Estimated by a model fitted to DFT

TaC (Fm-3m), P migration by the vacancy mechanism, rock-salt, on Ta's site, paired with a vacancy of Ta by ML-r2SCAN → hopping barrier for long-range diffusion 4.46 eV
WS2, interstitial Ca atom in the +2 charge state, bulk 2H by ML-predicted HSE06 → migration enthalpy 1.4 eV
Ag (Fm-3m), Ag-site S with an adjacent Ag vacancy, fcc by estimated r2SCAN → migration barrier 0.51 eV
ZrO2 (P21/c), migration of interstitial antimony, monoclinic, charge +3 by ML-estimated r2SCAN → kinetic barrier to long-range diffusion 2.49 eV